# Output of a DFT surrogate for materials that may not exist (not simulated directly)

At the ML-r2SCAN level, C in hcp Co at 450 K shows a free energy of segregation to grain boundaries of -0.57 eV.
At the ML-r²SCAN+rVV10 level, the (113) surface of Fe2PdS4 (space group P-4m2) shows a work function of 5.67 eV.
At the ML-HSE06 level, VNdCa2S6 (space group No. 14) shows an electronic permittivity of 9.8.
At the ML model of a dielectric-dependent hybrid + SOC level, the junction between β-(AlxGa1−x)2O3 (x = 0.75) and β-Ga2O3 on β-Al0.5Ga1.5O3(−201) (remark: this method failed a lab check) shows a hole barrier from the first layer into the second of -0.38 eV.
According to ML-r²SCAN+rVV10 with HSE06 band edges, the Pnma lanthanum yttrium oxide (100)/Fd-3m magnesium scandium sulfide (110) heterointerface has a valence offset (film less substrate) of -0.97 eV.
According to ML-r²SCAN+rVV10, a neutral Te vacancy in LiAgInAlTe4 (space group I-4) (Te-rich) has a formation energy of 2.43 eV.
According to ML-r2SCAN, a neutral vacant Cr site in Rh3Cr (space group No. 221) (Cr-rich) has a formation energy of 2.54 eV.
According to ML-r²SCAN+rVV10 with HSE06 band edges, the C2/c tantalum pentoxide (111)/I4/mcm barium ditelluride (100) heterointerface has a valence offset (film less substrate) of -3.73 eV.
At the ML-r2SCAN level, Mo4GaSnC2 (space group P-6m2) shows a shear modulus of 87 GPa.
At the ML-r²SCAN+rVV10 with HSE06 band edges level, the I-42m Zr3GeO8(103)/P6_3/mmc tungsten diselenide (0001) heterointerface shows a valence offset (film less substrate) of -2.77 eV.
According to ML-HSE06 with spin-orbit coupling where it matters, over all directions, PbBaGeO4 (space group No. 19) (carriers: electrons) has a mean electron effective mass of 1.25 electron masses.
At the ML-RPBE level, the SnCd3(100) surface (space group No. 221) shows an adsorption energy of OH by RPBE of 0.36 eV.
According to ML-r2SCAN, non-crystalline Ti66Ta25Fe9 (at.%) (remark: a learned potential made the glass) has a density of 8.01 g/cm³.
According to an ML model of a dielectric-dependent hybrid + SOC, the junction between CaSnxTi1−xO3 (x = 0.25) and CaSnxGe1−xO3 (x = 0.5) on BaTi0.25Ge0.75O3(001) (remark: this method failed a lab check) has a hole barrier from the first layer into the second of 0.38 eV.
According to ML-r²SCAN+rVV10, P6_3/mmc neodymium(0001) on top of C2/m niobium ditelluride (20-1) (remark: this method failed a lab check) has a work of separation of 2.14 J/m².
According to ML-r2SCAN, stannite-type SnHgCu2Te4 has a formation energy of -0.19 eV per atom.